Machine-learning estimates for possibly hypothetical materials (not simulated directly).

With ML-r²SCAN+rVV10, we obtain for lanthanum disulfide (Pm-3n) a predicted band-gap energy (incl. SOC) of 0.01 eV.
With ML-r²SCAN+U, we obtain for Li5PuFe3Bi3F24 (P3m1) a speed of longitudinal sound waves of 4.21 km s⁻¹.